| formula | theory | remark | static dielectric constant |
|---|---|---|---|
| amorphous In73Ge20Sn7 oxide | ML-DFT-r2SCAN | a learned potential made the glass | 14.7 |
| amorphous Hf47Al42La11 oxide | ML-DFT-r2SCAN | a learned potential made the glass | 15.7 |